Estimated by a model fitted to DFT

When the orthorhombic Nb₂C(100)/CaCu5-type YCo₅(101̄0) interface is calculated with surrogate r²SCAN+rVV10, the W_sep is 4.7 J/m^2.

We ran surrogate r²SCAN+rVV10 on P-3m1 BaMg2P2(0001) on P63/mmc BaAgP(0001) and found that its W_sep is 1.2 J/m^2.

When the tetragonal Hf₂Si(001)/tetragonal NbAs(101) interface is calculated with surrogate r²SCAN+rVV10, the W_sep is 3.8 J/m^2.

We ran surrogate r²SCAN+rVV10 on the trigonal PtSe₂(0001)/B1 HoS(100) interface and found that its W_sep is 1.2 J/m^2.

We ran surrogate r²SCAN+rVV10 on the TaN(101̄1) (P6̄m2)/monoclinic Pt₃Si(101̄) interface and found that its W_sep is 4.5 J/m^2.

When the cubic YP(100)/rhombohedral CdCl₂(0001) interface is calculated with surrogate r²SCAN+rVV10 (remark: this method failed a lab check: work of separation), the W_sep is 0.3 J/m^2.

We ran surrogate r²SCAN+rVV10 on Fm-3m Ar(110) on P-3m1 Mg3Nb6O11(11-20) and found that its W_sep is 0.3 J/m^2.

When Fd-3m TiW(100) [bcc (100)] on Pm-3m BaMoO3(100) is calculated with surrogate r²SCAN+rVV10, the W_sep is 3.6 J/m^2.

We ran surrogate r²SCAN+rVV10 on the trigonal SiTe₂(0001)/orthorhombic SrGa₂Te₄(010) interface (remark: this method failed a lab check: work of separation) and found that its W_sep is 0.4 J/m^2.

We ran surrogate r²SCAN+rVV10 on the trigonal Ta₂C(0001)/rhombohedral NaBiO₃(0001) interface (remark: this method failed a lab check: work of separation) and found that its W_sep is 6 J/m^2.

We ran surrogate r²SCAN+rVV10 on P4/nmm LaCuOS(102) on Pnma LaScO3(100) and found that its W_sep is 1 J/m^2.

We ran surrogate r²SCAN+rVV10 on the SnSe(100) (Pnma)/tetragonal CuAlS₂(101) interface and found that its W_sep is 0.4 J/m^2.

We ran surrogate r²SCAN+rVV10 on R-3c LaAlO3(01-12) on I-4 ZnGa2S4(100) and found that its W_sep is 0.6 J/m^2.

When the cubic GeTe(100)/hexagonal BaAgSb(0001) interface is calculated with surrogate r²SCAN+rVV10, the W_sep is 0.5 J/m^2.

When the oP₁₀-CrB₄(101)/tetragonal Zr₃Ge(100) interface is calculated with surrogate r²SCAN+rVV10, the W_sep is 3.8 J/m^2.

We ran surrogate r²SCAN+rVV10 on the hexagonal Ru(101̄1)/ilmenite-type CaSnO₃(101̄4) interface (remark: this method failed a lab check: work of separation) and found that its W_sep is 1.9 J/m^2.

When Cmcm YSi(001) on P63/mmc Tb(0001) is calculated with surrogate r²SCAN+rVV10, the W_sep is 2.3 J/m^2.

We ran surrogate r²SCAN+rVV10 on the ε-Ni₃N(0001)/trigonal ThCu₂P₂(0001) interface (remark: this method failed a lab check: work of separation) and found that its W_sep is 2.8 J/m^2.

We ran surrogate r²SCAN+rVV10 on the orthorhombic NbB(010)/orthorhombic Fe₃C(010) interface and found that its W_sep is 4.7 J/m^2.

When R-3m PtCoO2(01-12) on Fddd SrN6(011) is calculated with surrogate r²SCAN+rVV10 (remark: this method failed a lab check: work of separation), the W_sep is 1 J/m^2.

When the hcp Er(101̄0)/cubic La(110) interface is calculated with surrogate r²SCAN+rVV10, the W_sep is 1.9 J/m^2.

When the face-centered cubic Pt(111)/cubic YB₁₂(110) interface is calculated with surrogate r²SCAN+rVV10, the W_sep is 4.2 J/m^2.

We ran surrogate r²SCAN+rVV10 on the orthorhombic Rb₂S₃(010)/tetragonal WO₃(001) interface and found that its W_sep is 0.6 J/m^2.

When the cubic Sc₃InN(111)/rhombohedral PtTe(0001) interface is calculated with surrogate r²SCAN+rVV10, the W_sep is 1.8 J/m^2.

When the tetragonal MoSi₂(101)/rhombohedral LiRhO₂(101̄4) interface is calculated with surrogate r²SCAN+rVV10 (remark: this method failed a lab check: work of separation), the W_sep is 2.6 J/m^2.

We ran surrogate r²SCAN+rVV10 on the tetragonal CoPt(100)/hexagonal ZnO(112̄0) interface (remark: this method failed a lab check: work of separation) and found that its W_sep is 1.7 J/m^2.

We ran surrogate r²SCAN+rVV10 on the Au(001)/RuB₂(110) interface (remark: this method has passed no lab check, and failed one on pairs that react) and found that its W_sep is 2.9 J/m^2.

We ran surrogate r²SCAN+rVV10 on the face-centered cubic Pt(100)/rhombohedral Sb(0001) interface and found that its W_sep is 2.6 J/m^2.

We ran surrogate r²SCAN+rVV10 on the rhombohedral Pd₂₀Te₇(112̄0)/cubic BaF₂(111) interface (remark: this method failed a lab check: work of separation) and found that its W_sep is 0.4 J/m^2.

We ran surrogate r²SCAN+rVV10 on the orthorhombic Cu₂CdGeS₄(010)/orthorhombic K₂Se₃(110) interface and found that its W_sep is 0.5 J/m^2.

When the cubic LuMg(100)/cubic TiIr₃(110) interface is calculated with surrogate r²SCAN+rVV10, the W_sep is 5.6 J/m^2.

We ran surrogate r²SCAN+rVV10 on the tetragonal Sn(101)/monoclinic TaS₃(101̄) interface and found that its W_sep is 0.4 J/m^2.